Estimated by a model fitted to DFT

compound & space group & system & theory & remark & result \\
\hline
2H-molybdenum disulphide & - & molybdenum-site hafnium next to molybdenum-site gallium & ML-DFT-HSE06 & - & complex binding energy (neutral pair from neutral constituents, positive means attraction) 0.42 eV \\
2H-tungsten diselenide & - & tungsten-site tantalum next to selenium-site oxygen & ML-estimated DFT-HSE06 & shallow levels aren't counted & (0/-1) CTL above the VBM 0.07 eV \\
rutile germania & P4_2/mnm, no. 136 & germanium-site yttrium next to germanium-site magnesium & ML-predicted DFT-HSE06 & shallow levels aren't counted & (+1/0) CTL above the VBM 0.39 eV \\
monoclinic zirconium dioxide & P2_1/c, no. 14 & fluorine interstitial next to zirconium-site tin & estimated DFT-HSE06 & - & complex binding energy (EF at midgap, positive means attraction) 0.09 eV \\
diamond (carbon) & - & sodium interstitial next to a substitutional magnesium dopant & estimated DFT-HSE06 & - & complex binding energy ((Mg_C-Na_i)^{-1} from Mg_C^{-2} + Na_i^{+1}, positive means attraction) 3.44 eV \\
hafnon (hafnium orthosilicate) & - & hafnium-site yttrium next to hafnium-site iron & surrogate DFT-HSE06 & - & complex binding energy ((Fe_Hf-Y_Hf)^{-1} from Fe_Hf^{0} + Y_Hf^{-1}, positive means attraction) 0.13 eV \\
β-silicon nitride & P6_3/m, no. 176 & migration of the P_N–V_N pair, 3+ charge state & ML-DFT-r2SCAN & - & migration barrier 3.96 eV \\
IGZO & P2/m, no. 10 & gallium-site titanium next to indium-site tin, ordered alloy & ML-estimated DFT-HSE06 & - & complex binding energy (EF at the VBM, positive means attraction) -0.28 eV \\
alpha-SnO & P4/nmm & Ag on Sn's site next to C on Sn's site & ML-predicted DFT-HSE06 & - & complex binding energy (neutral pair from neutral constituents, positive means attraction) 0.69 eV \\
C-type scandia & - & cobalt interstitial next to scandium-site phosphorus & ML-predicted DFT-HSE06 & shallow levels aren't counted & (+4/+3) CTL above the VBM 2.1 eV \\
beta-silicon carbide & - & carbon-site titanium next to silicon-site oxygen & surrogate DFT-HSE06 & - & complex binding energy ((O_Si-Ti_C)^{0} from O_Si^{0} + Ti_C^{0}, positive means attraction) 2.61 eV \\
wurtzite ZnO & P63mc & F on O's site next to Si on Zn's site & ML-predicted DFT-HSE06 & - & complex binding energy (neutral pair from neutral constituents, positive means attraction) -1.35 eV \\
gallium(III) nitride & - & nitrogen-site sulfur next to nitrogen-site fluorine & surrogate DFT-HSE06 & - & complex binding energy (EF at the CBM, positive means attraction) 0.69 eV \\
rock salt titanium monocarbide & Fm-3m, no. 225 & migration of the Sc_Ti–V_Ti pair & ML-estimated DFT-r2SCAN & - & migration barrier 5.13 eV \\
gallium(III) arsenide & - & arsenic-site vacancy next to antisite arsenic on the gallium sublattice & estimated DFT-HSE06 & - & complex binding energy (neutral pair from neutral constituents, positive means attraction) 1.72 eV \\
tetragonal STO & I4/mcm, no. 140 & migration of the Te_O–V_O pair, 2+ charge state & ML-estimated DFT-HSE06 & - & migration barrier 1.52 eV \\
BN & F-43m & Fe on B's site next to W on B's site & ML-DFT-HSE06 & - & complex binding energy ((Fe_B-W_B)^{+1} from Fe_B^{0} + W_B^{+1}, positive means attraction) 0.99 eV \\
silicon & - & beryllium interstitial next to a substitutional indium dopant & surrogate DFT-HSE06 & - & complex binding energy ((In_Si-Be_i)^{+1} from In_Si^{-1} + Be_i^{+2}, positive means attraction) 1.24 eV \\
rutile (titania) & - & titanium-site niobium next to oxygen-site carbon & ML-estimated DFT-HSE06 & shallow levels aren't counted & (+7/+5) CTL above the VBM 2.04 eV \\
Si2N2O & Cmc21 & B on Si's site next to F on N's site & estimated DFT-HSE06 & shallow levels aren't counted & (+1/-1) CTL above the VBM 4.4 eV \\
hafnia & Pca2_1, no. 29 & hafnium self-interstitial next to hafnium-site titanium & estimated DFT-HSE06 & shallow levels aren't counted & (+4/+3) CTL above the VBM 3.05 eV \\
alpha-Al2O3 & R-3c & In on Al's site next to Na on Al's site & ML-estimated DFT-HSE06 & shallow levels aren't counted & (+1/0) CTL below the CBM 7.46 eV \\
ordered Hf0.5Zr0.5O2 & Pc, no. 7 & hafnium-site phosphorus next to antisite oxygen on the hafnium sublattice, ordered alloy & estimated DFT-HSE06 & - & complex binding energy ((O_Hf-P_Hf)^{+1} from O_Hf^{0} + P_Hf^{+1}, positive means attraction) 0.95 eV \\
quartz (silicon dioxide) & P3_221, no. 154 & carbon interstitial next to oxygen-site sulfur & ML-predicted DFT-HSE06 & - & complex binding energy ((S_O-C_i)^{0} from S_O^{0} + C_i^{0}, positive means attraction) 1.07 eV \\